At the ML-r2SCAN+rVV10 level, 1L-phosphorene in contact with TaSe2 shows an energy per unit area to separate the interface into unrelaxed slabs of 0.3 J m-2.
At the ML-r2SCAN meta-GGA level, VCu2NiTe3S (P63mc) shows a predicted band gap E_g of 0.0 eV.
At the ML-r2SCAN+rVV10 level, the (100) surface of Mg3Pd4Si (P4/mmm) shows a workfunction of 4.2 eV.
At the ML-r2SCAN+U level, Ra3V3Fe4O14 (Cmc21) shows a shear elastic modulus of 42 GPa.
At the ML-r2SCAN meta-GGA level, ScZn4 (I4/m, no. 87) shows a resistivity ρ at 300 K of 17 μΩ·cm.
At the ML-r2SCAN meta-GGA level, Ba5Ga2O5Pt2 (P4/mmm, no. 123) shows a predicted band gap E_g of 0.0 eV.
At the ML-r2SCAN+rVV10 level, LiCu5Br6 (P3m1) shows a bulk modulus of 34 GPa.
According to ML-r2SCAN meta-GGA, Zn2Si2AsP3 (C2) has a hole mass of 0.4 m₀.
According to ML-r2SCAN with HSE06 band edges, C on P's site in ZnP2 (P21/c) (in the growth that favours it most) (remark: further charges may be stable) has a formation energy for E_F in the middle of the band gap of 1.8 eV.
According to ML-r2SCAN meta-GGA, BaGeNaP3Sr5 (P4, no. 75) has a heat of formation of -1.0 eV/atom.
At the ML-r2SCAN+rVV10 level, Mg3TiS5 (P21/m) shows a heat of formation of -1.6 eV/atom.
At the ML-r2SCAN+rVV10 with HSE06 band edges level, I-42d MgGeP2(110) covered by Fm-3m Na2O(111) shows a valence band lineup (Na2O measured from MgGeP2) of 0.1 eV.